## ZnO (P6₃mc), point defect Caᵢ
an ML model of the study of a defect (r2SCAN, against HSE06's band edges) results
remark: further charges may be stable
defect formation energy at mid-gap under the most favorable growth conditions: 1.35 eV

## Sr₄Ca₁₄Zr₂Al₉Se (P4/mmm)
ML-r2SCAN results
ΔHf: -0.31 eV atom⁻¹

## monolayer ZrS3 on Ti2CCl2
ML-r2SCAN+rVV10 results
unrelaxed work of adhesion: 0.28 J/m²

## fluorite-type PtIn₂(111) grown on cubic Rb₂PbCl₆(100)
ML-r2SCAN+rVV10 results
remark: this method failed a lab check
ideal work of separation: 0.47 J/m²

## amorphous Sb87Al13 oxynitride with 13% N
ML-r2SCAN+rVV10 results
remark: a learned potential made the glass
energy of formation from the elements: -1.54 eV atom⁻¹

## amorphous Fe66Hf34 oxide
ML-r2SCAN+rVV10 results
remark: a learned potential made the glass
energy of formation from the elements: -2.74 eV atom⁻¹

## amorphous Si62Nb21P17 oxide
ML-r2SCAN results
remark: a learned potential made the glass
static k value: 5.83

## amorphous SiO2/HfO2 with an oxide layer of 75% Mo and 25% Ga
ML-r2SCAN results
remark: a learned potential made the glass; this method failed a lab check; the HfO2 is largely crystalline
Vt shift: -0.110 V

## Cu₃TaTe₄ (P4̄3m), point defect Taᵢ
ML-r2SCAN+rVV10 with HSE06 band edges results
remark: further charges may be stable
(+1/0) defect level above the top of the valence band: 1.09 eV

## Sc (Cmcm), (110) surface
ML-r2SCAN results
r2SCAN-calculated hydrogen adsorption energy ΔE_H: -1.18 eV

## CaAlO(BiO₃) (Ccc2)
ML-r2SCAN results
high-frequency dielectric constant: 4.02

## Sr₂Zr₇O₁₆ (R3̄)
ML-HSE06 results
high-frequency dielectric constant: 4.20

## Li₂BeSnTe₄ (I4̄2m)
ML-r2SCAN results
average LTC at 300 K excluding isotope scattering, from r2SCAN Boltzmann transport calculations: 7.0 W/(m·K)

## Rb₃NdSb₂O₆ (P3̄m1)
ML-r2SCAN results
ΔHf: -2.13 eV atom⁻¹

## SrAl2O4 (P21/m), (010) surface
an ML model of the study of adsorption in HSE06 (starting from r2SCAN's structures) results
HSE06 adsorption energy of F: 1.33 eV

## Lu₂Cu(SO₄)₂(TeO₃)₂ (P1̄), (010) slab, from the bulk band edges
ML-r2SCAN results
VBM depth below vacuum: 6.93 eV